The room-temperature ML-estimated band-gap energy for RbCd(AlO2)3 is approximately 4.5 eV.